Within ML-DFT-r2SCAN, sodium hydrogen fluoride(101) [Pnnm] is found to have a tensile surface stress averaged over directions of 0.1 N/m.

The (010) surface of K3RbZnCd3O6 [P21/c] was studied in ML-DFT-r2SCAN, where its tensile surface stress averaged over directions equals 0.1 N/m.

Ag3SO4(110) [Fm-3m] was studied in ML-DFT-r2SCAN, where its tensile surface stress averaged over directions equals 0.5 N/m.

The (210) surface of Ca3Mg9P4Au2 [P4/n] was studied in ML-DFT-r2SCAN, where its tensile surface stress averaged over directions equals 0.6 N/m.